# Properties predicted by machine learning for known or invented materials

MnGe4Se5 (space group I4, no. 79) (at 300 K) was studied in ML-r²SCAN, where its lattice thermal conductivity κl in the absence of isotopic disorder equals 1.65 W/(m·K).

Within ML-r2SCAN+rVV10, Al2CaTe4 (space group I-4, no. 82) (at 300 K) is found to have a lattice thermal conductivity κl in the absence of isotopic disorder of 0.74 W/(m·K).

Within ML-r²SCAN, Rh2(TeO3)3 (space group Pnma) (at 300 K) is found to have a lattice thermal conductivity κl in the absence of isotopic disorder of 4.2 W/(m·K).

ZnV2O6 (zinc metavanadate) (space group P-1, no. 2) was studied in ML-r²SCAN, where its mean κ_lat at 300 K with no phonon–isotope scattering (r2SCAN phonon BTE) equals 3.2 W/(m·K).

Sr3ZnCd4SeS7 (space group P-1) (at 300 K) was studied in ML-r2SCAN+rVV10, where its lattice thermal conductivity κl in the absence of isotopic disorder equals 1.10 W/(m·K).

Within ML-r²SCAN, AgGe23O47 (space group P-1) (at 300 K) is found to have a lattice thermal conductivity κl in the absence of isotopic disorder of 14.0 W/(m·K).

Within ML-r²SCAN, Mg2CdTe3 (space group P1) is found to have a mean κ_lat at 300 K with no phonon–isotope scattering (r2SCAN phonon BTE) of 4.6 W/(m·K).

Within ML-r²SCAN, OsSi (space group P213) (temperature: 300) is found to have a mean κ_lat at 300 K with no phonon–isotope scattering (r2SCAN phonon BTE) of 18.2 W/(m·K).

Within ML-r²SCAN, In2TeO6 (indium tellurate) (space group P321, no. 150) (at 300 K) is found to have a lattice thermal conductivity κl in the absence of isotopic disorder of 8.8 W/(m·K).

Within ML-r2SCAN+U, Ce3B2O6Cl3 (space group Fmm2, no. 42) (at 300 K) is found to have a lattice thermal conductivity κl in the absence of isotopic disorder of 1.45 W/(m·K).

Within ML-r²SCAN, GaAlSeS2 (space group Cc) (temperature: 300) is found to have a mean κ_lat at 300 K with no phonon–isotope scattering (r2SCAN phonon BTE) of 7.6 W/(m·K).

Within ML-r²SCAN, BeS (beryllium sulfide) (space group P4_2/mnm, no. 136) (at 300 K) is found to have a lattice thermal conductivity κl in the absence of isotopic disorder of 79 W/(m·K).

Within ML-r2SCAN+U, BeLiCs2O4 (space group Cmc2_1, no. 36) (at 300 K) is found to have a lattice thermal conductivity κl in the absence of isotopic disorder of 1.31 W/(m·K).

Be7CaSiGe7N16 (space group Cm, no. 8) (temperature: 300) was studied in ML-r²SCAN, where its mean κ_lat at 300 K with no phonon–isotope scattering (r2SCAN phonon BTE) equals 22.4 W/(m·K).

Within ML-r²SCAN, Au16Rb4K3Cs9 (space group Cc, no. 9) (at 300 K) is found to have a lattice thermal conductivity κl in the absence of isotopic disorder of 0.240 W/(m·K).

Within ML-r²SCAN, NbLi7O6 (space group R3, no. 146) (at 300 K) is found to have a lattice thermal conductivity κl in the absence of isotopic disorder of 3.7 W/(m·K).

Within ML-r²SCAN, Gd2Ba2Ge4O13 (space group C2/c, no. 15) (at 300 K) is found to have a lattice thermal conductivity κl in the absence of isotopic disorder of 1.99 W/(m·K).

Within ML-r2SCAN+rVV10, ScLuTe3 (space group R3m, no. 160) is found to have a mean κ_lat at 300 K with no phonon–isotope scattering (r2SCAN phonon BTE) of 4.4 W/(m·K).

Within ML-r2SCAN+rVV10, TiPaLi2Se4 (space group P2/m, no. 10) (at 300 K) is found to have a lattice thermal conductivity κl in the absence of isotopic disorder of 2.46 W/(m·K).

BiBa4O7 (space group P2_1, no. 4) (at 300 K) was studied in ML-r²SCAN, where its lattice thermal conductivity κl in the absence of isotopic disorder equals 0.88 W/(m·K).

Within ML-r²SCAN, RuTlF6 (space group R-3, no. 148) (at 300 K) is found to have a lattice thermal conductivity κl in the absence of isotopic disorder of 0.75 W/(m·K).

Within ML-r²SCAN, Sc3GdO6 (space group P2_1/c, no. 14) (at 300 K) is found to have a lattice thermal conductivity κl in the absence of isotopic disorder of 2.66 W/(m·K).

Within ML-r2SCAN+rVV10, VOF3 (vanadium oxytrifluoride) (space group P-1, no. 2) (at 300 K) is found to have a lattice thermal conductivity κl in the absence of isotopic disorder of 1.40 W/(m·K).

Within ML-r²SCAN, NbDy3O7 (space group C222_1, no. 20) (at 300 K) is found to have a lattice thermal conductivity κl in the absence of isotopic disorder of 2.33 W/(m·K).